Approximate values: calculated results with some random noise added.

In this work, the conduction band discontinuity ΔEc (positive if higher in GaAs) for the junction between In₀.₆₂₅Ga₀.₃₇₅As₀.₃₇₅P₀.₆₂₅ and GaAs (substrate: GaAs(001)) at the approximate HSE06+SOC level is about 0.56 eV.
In approximate HSE06+SOC, the conduction band discontinuity ΔEc (positive if higher in In₀.₇₅Ga₀.₂₅As) associated with the junction between InP and Ga₀.₂₅In₀.₇₅As (substrate: InP₀.₈₇₅Sb₀.₁₂₅(001)) is -0.53 eV.
For the conduction band discontinuity ΔEc (positive if higher in KTaO₃) of the junction between Sr₀.₅Pb₀.₅Sn₀.₇₅Ti₀.₂₅O₃ and KTaO₃ (substrate: KTaO₃(001)) (remark: this method failed a lab check: barrier for electrons), approximate dielectric-dependent hybrid+SOC yields -1.16 eV.
Evaluating the conduction band discontinuity ΔEc (positive if higher in In₀.₇₅Ga₀.₂₅As₀.₉₃₇₅P₀.₀₆₂₅) for the junction between Al₀.₈₁₂₅In₀.₁₈₇₅As and In₀.₇₅Ga₀.₂₅As₀.₉₃₇₅P₀.₀₆₂₅ (substrate: InP(001)) with approximate HSE06+SOC gives -0.69 eV.
With the approximate dielectric-dependent hybrid+SOC functional, the conduction band discontinuity ΔEc (positive if higher in β-Ga₂O₃) for the junction between β-AlGa₀.₇₅In₀.₂₅O₃ and β-Ga₂O₃ (substrate: β-AlIn₀.₂₅Ga₀.₇₅O₃(−201)) works out to about -0.56 eV.
Approximate HSE06+SOC puts the conduction band discontinuity ΔEc (positive if higher in InSb) for In0.8125Al0.0625Ga0.125Sb/InSb on InSb(001) at 0.2 eV.
